This document contains no calculations or measurements, only machine-learned estimates of what each named method would give. Some random noise has been added.

Note on the 1NN complex of an extra W atom between lattice sites with Sb occupying one Ge site in SiGe, ordered as zinc blende (the real alloy is random) (remark: all defects neutral): defect-defect binding energy with ML-predicted HSE06 is about 0.21 eV.
With ML-predicted r2SCAN+rVV10, the film-substrate work of separation (including relaxation, with the impurity remaining on the surface where it is more stable) for the Ni(001)/rock salt-type TiN(001) boundary decorated with 6.2e14 atoms/cm² of Cl (remark: this method has passed no lab check, and failed one on pairs that react) is 0.9 J/m².
Evaluating the interfacial work of separation for Pt(111) deposited over 14.1 atoms of P per square nanometre on Ga-ended Ti2GaC(0001) (211 MAX structure) (remark: not checked against measurements) with ML-predicted r2SCAN gives about 0.9 J/m2.
Checked the ML-predicted HSE06 pair stabilization energy (energy saved by combining two neutral defects into a neutral complex) for the first-neighbour pair formed by Ag at a site normally held by Sn and one F atom in an interstitial position in rutile SnO2 and got 1.0 eV.
Property: energy of segregation (dopant at the optimal interface site minus dopant in the semiconductor); system: an interstitial Mn atom at the Pt/Si(111) interface (remark: an idealized interface); ML-predicted r2SCAN value: -1.7 eV.
In the ML-predicted HSE06 description of the dopant-decorated vacancy NP3V in germanium (remark: all defects neutral), the cumulative binding energy is about 6.4 eV.
What does ML-predicted HSE06 give for the binding energy (separated minus paired, all defects neutral) of a defect pair in monolayer MoS2 with the V_Mo defect next to substitutional Re on the Mo site? about 0.5 eV.
